| crystal | space group | system | method | lattice thermal diffusivity [mm²/s] |
|---|---|---|---|---|
| Be₆SSe₅ | #12 | for T = 300 K | ML-r²SCAN | 10 |
| YScSi6S12 | P21 | at 300 K | ML-r²SCAN | 0.8 |
| Ba3InN3 | P63/m | at 300 K | ML-r²SCAN | 1.5 |
| Ba3PaBeAlO8 | Pmn21 | at 300 K | ML-r²SCAN | 1.0 |
| DyIn2O4Cl | P4/mmm | at 300 K | ML-r²SCAN | 2.8 |
| CaMn₂O₃SrTe₃ | #2 | for T = 300 K | ML-r2SCAN+rVV10 | 1.0 |
| KMgO₄P | #62 | for T = 300 K | ML-r²SCAN | 0.7 |
| La₃Mo₂O₂₀P₂Sc₃ | #2 | for T = 300 K | ML-r²SCAN | 0.8 |
| MgO₄PRb | #33 | for T = 300 K | ML-r²SCAN | 0.5 |
| In₂S₃Se₃Si₂ | #38 | for T = 300 K | ML-r²SCAN | 1.4 |
| IO₃TbTe | #62 | for T = 300 K | ML-r²SCAN | 0.9 |
| CoCu₃La₄O₁₆ | #14 | for T = 300 K | ML-r2SCAN+U | 1.1 |
| O₈PuRb₃Y₃ | #166 | for T = 300 K | ML-r²SCAN | 2.2 |
| As₂MgO₁₅V₄Zn₂ | #14 | for T = 300 K | ML-r²SCAN | 1.0 |
| CaCoFe4O8 | F-43m | at 300 K | ML-r2SCAN+U | 3.6 |
| Cu2MnSnSe2S2 | C2 | at 300 K | ML-r²SCAN | 2.7 |